Estimates, from a fitted model

ML-estimated room-temperature thermal conductivity [W/(m K)]:
Cu$_{12}$Cr$_4$S$_{13}$, 1.30
RhGe$_2$, 15.2
P$_{0.8}$Se$_{0.2}$, 4.86
LiZnF3, 3.65
Zr$_{0.3}$Cl$_{0.7}$, 3.68
Ba$_3$Al$_2$Ga$_6$Ge$_3$As$_{14}$, 2.14
NaPrSe$_2$, 2.26
Ba$_{0.999}$Bi$_{0.001}$F$_{2.001}$, 6.6